Surrogate-model predictions for known or invented materials (not simulated directly)

## Sr<sub>2</sub>La<sub>6</sub>Ge<sub>2</sub>S<sub>5</sub>N<sub>3</sub> (C2/m, monoclinic)
ML-r²SCAN+rVV10 results
CIE 1976 lightness: 54

## LaIr<sub>2</sub>AlC (Cmcm, orthorhombic)
ML-r2SCAN results
CIE 1976 lightness: 74

## Zn<sub>3</sub>Rh<sub>7</sub>Si<sub>4</sub> (C2/m, monoclinic)
ML-r2SCAN results
CIE 1976 lightness: 77

## LuPt<sub>6</sub>Al (P4/mmm, tetragonal)
ML-r2SCAN results
CIE 1976 lightness: 80

## La<sub>4</sub>Be<sub>8</sub>CuNi<sub>7</sub> (Cmce, orthorhombic)
ML-r2SCAN results
CIE 1976 lightness: 80

## PrZn<sub>2</sub>Rh<sub>2</sub> (I4/mmm, tetragonal)
ML-r2SCAN results
CIE 1976 lightness: 80

## Y<sub>16</sub>Cu<sub>16</sub>Ag<sub>7</sub>Au (P3, trigonal)
ML-r2SCAN results
CIE 1976 lightness: 79

## Ti<sub>19</sub>In<sub>3</sub>Si<sub>3</sub>B<sub>20</sub> (Pm-3m, cubic)
ML-r2SCAN results
CIE 1976 lightness: 76

## HfCoNb (C2/m, monoclinic)
ML-r2SCAN results
CIE 1976 lightness: 80

## La2ScRh4Si3 (P-4m2)
ML-r2SCAN results
CIE 1976 lightness: 73

## ScNbCuAu (P4mm, tetragonal)
ML-r2SCAN results
CIE 1976 lightness: 80

## SrCa<sub>2</sub>Zn<sub>6</sub> (P6/mmm, hexagonal)
ML-r2SCAN results
CIE 1976 lightness: 89